These calculated values have been blurred a little, so none is exact

approximate HSE06 gives the C_O substitutional defect and the H_i defect on neighbouring sites in o-HfO2 in Pca21 (remark: the host may rearrange around C_O–H_i(+7); C_O–H_i(+7) may not be converged; C_O–H_i(+5) may not be converged) a location of ε(+7/+5) above the valence band edge of 1.82 eV.